compound, symmetry, theory, reflectance (633 nm) [%]
Zr5Sn2Si2, Cmce, ML-DFT (r2SCAN), 48.3
RhAu7, Fm-3m, ML-r²SCAN+rVV10, 71.1
Hf5Ti10Nb15Sn2, P4/m, ML-DFT (r2SCAN), 58.5
Ba8Sn4O3, I4/mmm, ML-r²SCAN+rVV10, 36.0
Hf6Sc2MnAlAu, Pm-3, ML-DFT (r2SCAN), 59.6
La2PdCuBi2, P3m1, ML-r²SCAN+rVV10, 51.9
CaCu5In7, Imm2, ML-DFT (r2SCAN), 73.6
Cd8Ge2Te, Pmma, ML-DFT (r2SCAN), 62.6
Ir2Ga5, Cccm, ML-DFT (r2SCAN), 47.4
MgAu4Ge, Cmmm, ML-DFT (r2SCAN), 70.1
ZrTi3C2S2, P3m1, ML-DFT (r2SCAN), 48.5
BiRh4Zn2Ga, P4/mmm, ML-DFT (r2SCAN), 52.8